Surrogate-model predictions

Task: estimate the ML-estimated r2SCAN+rVV10 result for P-3m1 Ag2F(01-11) on Pm-3m HoTl(110).
Answer: separation work 2.67 J/m²

Q: What does ML-estimated r2SCAN+rVV10 give for NbFeSb(110) [F-43m] covered by Y₃TaO₇(100) [C222₁]?
A: The separation work is 1.37 J/m².

Q: What does ML-estimated r2SCAN+rVV10 give for Ac₂O₃(0001) [P-3m1] covered by La₂O₃(01-11) [P-3m1]?
A: The separation work is 1.43 J/m².

Q: What does ML-estimated r2SCAN+rVV10 give for Ac(111) [Fm-3m] covered by NbSi₂(0001) [P6₂22]?
A: The separation work is 2.57 J/m².